| compound | symmetry | functional | result |
|---|---|---|---|
| Y2Zr2Nb3InO13 | P21/c | ML-DFT-r2SCAN | estimated band gap 0.84 eV |
| orthorhombic BaC2H3PO3·H2O | #31 | ML-r²SCAN and r²SCAN+rVV10 | electronic permittivity 2.73 |